Output of a DFT surrogate for materials that may not exist (not first-principles results)

We ran ML-r2SCAN meta-GGA on rhombohedral Ba6ZnHf(BO3)6(12-32) surface (#148) and found that its ionisation energy is 5.0 eV.
When triclinic LaYOF4(213) surface (#2) is calculated with ML-r2SCAN+rVV10, the ionisation energy is 6.9 eV.
We ran ML-r2SCAN meta-GGA on the (010) surface of AlGeAsO5 (Pnma) and found that its ionisation energy is 7.1 eV.
We ran ML-r2SCAN meta-GGA on the (110) surface of SrCuN (C2/c) and found that its ionisation energy is 2.2 eV.